Surrogate-model predictions for materials that may not exist (not first-principles results).

ML-r2SCAN meta-GGA gives the dilute limit of Pt doping in magnesium metal (P6/mmm, hexagonal) an enthalpy of solution from the pure element of -1.8 eV. ML-r2SCAN+rVV10 gives the dilute limit of Si doping in antimony (C2/m, monoclinic) an enthalpy of solution from the pure element of 0.6 eV. ML-r2SCAN meta-GGA gives the dilute limit of Sn doping in copper an enthalpy of solution from the pure element of 0.5 eV. ML-r2SCAN meta-GGA predicts that the dilute limit of Sb doping in indium (P63/mmc, hexagonal) has an enthalpy of solution from the pure element of 0.3 eV.